| crystal | space group | system | functional | remark | result |
|---|---|---|---|---|---|
| Rb3BSe3 | P21/m | interstitial Rb, in the growth that favours it most | ML-r2SCAN+rVV10 with HSE06 band edges | further charges may be stable | formation energy with Fermi level in mid gap 1.3 eV |
| ordered Ba0.5Sr0.5S | P4/n | - | ML-r2SCAN | - | estimated band gap 2.7 eV |
| GaB3As4 | Pmn21 | - | ML-r2SCAN | - | bulk modulus 114 GPa |
| CdCr2Se3S | Cm | - | ML-r2SCAN | - | estimated band gap 0.8 eV |
| MgNb2O4 | Pbcm | - | ML-r2SCAN | - | electronic permittivity 8 |
| monoclinic Ga2O3(100)/As2Se3(010) | - | - | ML-r2SCAN+rVV10 with HSE06 band edges | - | valence offset (film less substrate) -2.2 eV |
| SrCe2PN5 | I4/mcm | - | ML-PBEsol | - | energy of formation -1.3 eV/atom |
| Ba2ScInO5F5 | C2 | at a temperature of 300 K | ML-r2SCAN | - | isotopically pure lattice thermal conductivity 1.5 W/(m K) |